A fitted model's guesses for materials that may not exist (not simulated directly)

With ML-r2SCANh, we obtain for Cd4TeS3 (P-4m2) a static dielectric constant of 9.
Calculations on Si1−xGex (x = 0.21875)/Si1−xGex (x = 0.5) on a (001) Be0.09375Ge0.90625 substrate with ML-HSE06 + spin-orbit coupling (remark: this method failed a lab check) yield an electron barrier from the first layer into the second of 0.3 eV.